1. Y3NiPt2 (Cmcm), neutral Ni monovacancy (VNi), Ni-rich: ML-r²SCAN E_f 0.9 eV